V_B migration in Li2YB2 (space group I4/mmm, #139) (path: the easiest) was studied in ML-r2SCAN on a learned potential's paths, where its E_mig equals 1.9 eV.

Vac_Cs migration in VMnCs2Se4 (space group Fddd, #70) (ion charge: 1, path: the easiest) was studied in ML-r2SCAN+rVV10 on a learned potential's paths, where its E_mig equals 0.5 eV.

Within ML-HSE06 on a learned potential's paths, F migration by the vacancy mechanism in Sr3La(SiN2)2F5 (space group Cm) (charge: -1, path: the easiest) is found to have an E_mig of 0.7 eV.

Cu diffusing interstitially in CuIn2CrTe2Se2 (space group P-1, #2) (ion charge: 1, path: the easiest) was studied in ML-HSE06 on a learned potential's paths, where its E_mig equals 0.3 eV.

Within ML-r2SCAN on a learned potential's paths, V_Si migration in Nb16FeSi6Ni (space group P321, #150) (path: the easiest) is found to have an E_mig of 1.8 eV.

V_O migration in Zr3O (space group R-3c, #167) (path: the easiest) was studied in ML-r2SCAN on a learned potential's paths, where its E_mig equals 2.2 eV.

Within ML-r2SCAN on a learned potential's paths, V_Ni migration in Ni4LuAs2 (space group P4_2/mnm, #136) (path: the easiest) is found to have an E_mig of 1.1 eV.

Within ML-r2SCAN on a learned potential's paths, As diffusing interstitially in FrH2AsO4 (space group Fdd2, #43) (ion charge: 2, path: the easiest) is found to have an E_mig of 0.5 eV.

Within ML-HSE06 on a learned potential's paths, V_Te migration in Hf3SiTe5Se3 (space group I-4, #82) (ion charge: 1, path: the easiest) is found to have an E_mig of 1.4 eV.

V_Si migration in Y2Si2O7 (space group C2/m, #12) (ion charge: 3, path: the easiest) was studied in ML-r2SCAN on a learned potential's paths, where its E_mig equals 1.9 eV.

Within ML-r2SCAN+U on a learned potential's paths, V_Pr migration in Fe3Ga3Pr3Te3O22 (space group Pm, #6) (ion charge: 3, path: the easiest) is found to have an E_mig of 3.5 eV.

Within ML-r2SCAN on a learned potential's paths, V_Ni migration in NiSi2O5 (space group P-1, #2) (ion charge: 2, path: the easiest) is found to have an E_mig of 1.7 eV.